Neural-network predictions for materials that may not exist (not first-principles results):

Q: What does ML-r²SCAN with HSE06's shift give for amorphous Ti29Bi26Si24B21 oxide (remark: a learned potential made the glass; this method failed a lab check)?
A: The estimated Tauc band gap is 4.1 eV.